Properties predicted by machine learning for materials that may not exist (not calculations).

Ta(111)/single-layer TiS$_3$ contact by ML-r2SCAN+rVV10 -> unrelaxed work of separation 6.75 J/m²
HfTe$_2$/single-layer h-BN contact by ML-r2SCAN+rVV10 -> unrelaxed work of separation 0.25 J/m²
Mg(0001)/single-layer MoSe$_2$ contact by ML-r2SCAN+rVV10 -> unrelaxed work of separation 0.50 J/m²
monolayer BiOCl on Ru(11-20) by ML-r2SCAN+rVV10 -> unrelaxed work of separation 0.87 J/m²
AuIn$_2$(111)/single-layer BiOCl contact by ML-r2SCAN+rVV10 -> unrelaxed work of separation 0.27 J/m²
Sb(01-12)/single-layer PtTe$_2$ contact by ML-r2SCAN+rVV10 -> unrelaxed work of separation 0.41 J/m²
In(101)/single-layer PtTe$_2$ contact by ML-r2SCAN+rVV10 -> unrelaxed work of separation 0.57 J/m²
monolayer Bi2Te3 on Mo(111) by ML-r2SCAN+rVV10 -> unrelaxed work of separation 2.90 J/m²